Machine-learning estimates, not calculations

## KTaO₃ (110) with a Ga (010) overlayer
ML-r2SCAN+rVV10 results
remark: this method failed a lab check: a work of adhesion's change between two substrates
ideal work of separation: 0.76 J/m2

## Cmcm CrB(010) on I-42d CuInSe2(101)
ML-r2SCAN+rVV10 results
remark: this method failed a lab check: work of separation
ideal work of separation: 2.34 J/m2